Learned estimates of DFT results:

[ML-HSE06] wurtz-stannite Cu2MgSiSe4, Si_Mg defect (remark: further charges may be stable): (+/0) donor level above the valence band = 0.72 eV
[ML-PBE0] potassium strontium chromium oxide (K2SrCr2O8) [R-3m, #166], Hf_Sr defect (remark: further charges may be stable): (+/0) donor level above the valence band = 3.96 eV